Estimated by a model fitted to DFT

| Crystal | Functional | Remark | Result |
|---|---|---|---|
| AlB2-type YSi$_{2}$ (10$\bar{1}$0) covered by LaCd (111) | ML-estimated r2SCAN+rVV10 | - | work of interfacial separation 1.9 J/m2 |
| InGaO$_{3}$ (0001) covered by Sb (0001) | ML-estimated r2SCAN+rVV10 | this method failed a lab check: work of separation | work of interfacial separation 0.35 J/m2 |
| Fm-3m YH2(111) on I-42m Cu2ZnGeS4(110) | ML-estimated r2SCAN+rVV10 | this method failed a lab check: work of separation | work of interfacial separation 1.21 J/m2 |
| NdPt$_{2}$ (110) covered by TmIn$_{3}$ (110) | ML-estimated r2SCAN+rVV10 | - | work of interfacial separation 2.9 J/m2 |
| PbO (100) covered by Mg (0001) | ML-estimated r2SCAN+rVV10 | this method failed a lab check: work of separation | work of interfacial separation 0.31 J/m2 |
| P42/mnm MgSb2O6(001) on I41/a CaMoO4(101) | ML-estimated r2SCAN+rVV10 | - | work of interfacial separation 1.43 J/m2 |
| ZrS$_{3}$ (001) covered by CrB$_{4}$ (100) | ML-estimated r2SCAN+rVV10 | this method failed a lab check: work of separation | work of interfacial separation 2.59 J/m2 |
| Ce (001)/Al-terminated γ-LiAlO2-type LiAlO$_{2}$ (101) | ML-estimated r2SCAN+rVV10 | this method failed a lab check: a work of adhesion's change between two substrates | work of separation (WoS) 2.25 J/m2 |